{"compound": "PbZrO3", "space_group": "Pbam", "system": "interstitial H", "method": "an ML model of the study of a defect (r²SCAN, against HSE06's band edges)", "remark": "further charges may be stable", "defect's formation energy in mid-gap, under the growth that favours it [eV]": 0.7}
{"compound": "RbSn2(PO4)3", "space_group": "R-3", "system": "Cr on O's site, in the growth that favours it most", "method": "ML-r²SCAN with HSE06 band edges", "remark": "further charges may be stable", "formation energy with Fermi level in mid gap [eV]": 3.6}